Estimated by a model fitted to DFT

estimated r2SCAN+rVV10 gives WP2(021) on top of Ta4AlC3(0001) a W_sep of 3.6 J/m^2.
estimated r2SCAN+rVV10 gives Cu(001) on CaWO4(112) (scheelite structure) (remark: this method failed a lab check: a work of adhesion's change between two substrates) a W_sep of 0.8 J/m^2.
estimated r2SCAN+rVV10 predicts that Ti2C(110) on top of PtGe2(010) has a W_sep of 3.7 J/m^2.
estimated r2SCAN+rVV10 predicts that Li(110) on top of Pd2Ge(11-21) has a W_sep of 2.2 J/m^2.
estimated r2SCAN+rVV10 gives TbMg(110) on top of tetragonal BaTiO3(100) (remark: this method failed a lab check: work of separation) a W_sep of 2.5 J/m^2.
estimated r2SCAN+rVV10 gives KTaO3(110) on top of InP(110) a W_sep of 1.1 J/m^2.
estimated r2SCAN+rVV10 predicts that NaInSe2(10-14) on top of KTbS2(10-14) has a W_sep of 0.8 J/m^2.
estimated r2SCAN+rVV10 gives TaMoN(001) on top of Mo(110) a W_sep of 3.3 J/m^2.
estimated r2SCAN+rVV10 gives a film of Bi(0001) on SnO2(110) (rutile type) (remark: this method failed a lab check: a work of adhesion's change between two substrates) a W_sep of 0.7 J/m^2.
estimated r2SCAN+rVV10 gives TiAl(110) on top of Nb3Al2C(110) a W_sep of 3.5 J/m^2.
estimated r2SCAN+rVV10 gives P4/nmm BaZrN2(001) on F-43m LiAlGe(110) a W_sep of 0.9 J/m^2.
estimated r2SCAN+rVV10 gives LaH2(111) on top of Bi2O2Te(101) (remark: this method failed a lab check: work of separation) a W_sep of 1.5 J/m^2.